Surrogate-model predictions

Formula & Method & Remark & Work of separation [J/m²] \\
\hline
Ti5Si3(10-10) [P63/mcm]/LiPb(01-12) [R-3m] & estimated r2SCAN+rVV10 & - & 1.9 \\
Cr(110) on top of LiGaO2(010) & estimated r2SCAN+rVV10 & this method failed a lab check: a work of adhesion's change between two substrates & 2.2 \\
P2/c MgWO4(010) on Pnma GeSe(100) & estimated r2SCAN+rVV10 & - & 0.3 \\
P63/mmc Na3P(0001) on F-43m CdSe(110) & estimated r2SCAN+rVV10 & - & 0.7 \\
Ce(001) on top of V-terminated V3Si(111) & estimated r2SCAN+rVV10 & this method has passed no lab check, and failed one on pairs that react & 3.2 \\
CrB(010) [Cmcm]/YCuS2(100) [Pnma] & estimated r2SCAN+rVV10 & this method failed a lab check: work of separation & 1.7 \\
MoO2(100) [P42/mnm]/HoRh(110) [Pm-3m] & estimated r2SCAN+rVV10 & - & 2.7 \\
OsP2(101) [Pnnm]/GaAs(100) [F-43m] & estimated r2SCAN+rVV10 & - & 2 \\